All values below are estimates from a machine-learned model of what the named method would give, not calculations or measurements. Some random noise has been added.

Q: What is the ML-r2SCAN meta-GGA interfacial dopant segregation energy for Sb at a site normally held by Si at the interface of silicon(100) with an overlayer of hafnium digermanide (remark: an idealized interface)? A: about -1.1 eV.
Using ML-HSE06 hybrid DFT, we find that the Eb for neutral pair from neutral constituents (positive = bound) for Ru on C's site next to interstitial F in C (Fd-3m) is 1.11 eV.
For the vacancy-dopant cluster Se3V in diamond cubic Si (Fd-3m) after capturing an extra Cu atom between lattice sites, the capture energy (drop in energy on adding one neutral interstitial to the neutral cluster) at the ML-HSE06 hybrid DFT level of theory is about 2.1 eV.
This section concerns the (Sr<sub>Si</sub> + F<sub>O</sub>) complex in orthorhombic Si<sub>2</sub>N<sub>2</sub>O (disilicon dinitride oxide) (Cmc2<sub>1</sub>), whose pair binding energy (> 0 is attractive) for neutral defects in ML-HSE06 hybrid DFT is 6.6 eV.
The ML-HSE06 hybrid DFT value of the binding energy (positive if they attract) (between neutral defects) for Li on Si's site next to Ta on Ge's site in zinc-blende SiGe (F-43m, an ordered alloy) is about 3.0 eV.
Q: What is the ML-HSE06 hybrid DFT pairing energy (neutral defects, positive if bound) for a nitrogen interstitial adjacent to a magnesium-for-aluminum substitution (N_i–Mg_Al) in theta-aluminum oxide? A: 1.8 eV.
For substitutional Mo on the W site with a vacancy on the W sublattice as its nearest neighbour in ML tungsten disulfide, the association energy (energy released on pairing, with all species neutral) expected from ML-HSE06 hybrid DFT is 0.5 eV.
